Machine-learning estimates, not calculations

ML-estimated r2SCAN+rVV10 run on LaBO3(011) on LuPO4(110) finished: work of separation = 0.82 J/m²
ML-estimated r2SCAN+rVV10 run on CdZnTe2(100) [zincblende (110)] on MgH2(110) finished: work of separation = 0.68 J/m²
ML-estimated r2SCAN+rVV10 run on PtCoO2(01-12) on Au2O3(100) (remark: this method failed a lab check: work of separation) finished: work of separation = 1.85 J/m²
ML-estimated r2SCAN+rVV10 run on Ru(10-11) on BaSnO3(100) (remark: this method failed a lab check: work of separation) finished: work of separation = 2.18 J/m²